Source of all values: a machine-learned model estimating the named method's output, not calculations or measurements. Some random noise has been added.

For reference, the surrogate HSE06 defect-pair binding energy for a vacancy on the Si sublattice directly beside one Ag atom in place of a host Si atom in β-Si3N4 (remark: all defects neutral) is 3.5 eV.
In the surrogate HSE06 description of Br at a site normally held by O paired with S occupying one O site at nearest-neighbour distance in rutile SnO2, the binding energy (neutral pair relative to its separate neutral parts, positive if bound) is 0.00 eV.
Using surrogate HSE06, we find that the pair stabilization energy (energy saved by combining two neutral defects into a neutral complex) for N at a site normally held by O and the Bi_O substitutional defect on neighbouring sites in SnO (P4/nmm) is about 0.1 eV.
Note that the surrogate HSE06 defect-defect binding energy for the nearest-neighbour pair of Re at a site normally held by W and Cu at an interstitial site in bulk 2H-WSe2 (remark: all defects neutral) is 0.9 eV.
